Machine-learning estimates, not calculations

{"formula": "film of CsCl-type TmTl(110) on trigonal SrZn2As2(0001)", "xc": "surrogate r2SCAN+rVV10", "remark": "this method failed a lab check: work of separation", "work of separation W_sep [J m-2]": 1.5}